Approximate values from a learned model for known or invented materials (not simulated directly).

CaAu<sub>6</sub>Ga<sub>2</sub> in C2/m; ML-DFT-r2SCAN; absorptive part of the interband relative permittivity at 0.75 eV: 61
RbSrRhF<sub>6</sub> in Imma; ML-DFT-HSE06; optical index n: 1.522
Cu4Ni2P9S6 in C2/m; ML-DFT-r2SCAN; DOS at the Fermi level: 0.213 per eV per atom
Cs<sub>3</sub>Ni<sub>2</sub>Se<sub>4</sub> in P-1; ML-DFT-r2SCAN; hole polaron stabilization energy: 51 meV